monoclinic ZrCo₃Ge₂ (P2₁/m, no. 11), (1 0 1) surface plane / ML-DFT-r2SCAN / work function: 4.08 eV
NdRhGaH (P4/nmm), (101) surface / ML-DFT-r2SCAN / work function: 3.93 eV